| Formula | Functional | Predicted bandgap of the second layer [eV] |
|---|---|---|
| In0.5625Al0.4375P/AlAs0.6875P0.3125 heterojunction, pseudomorphic on InP(001) | ML-HSE06 with spin–orbit coupling | 1.53 |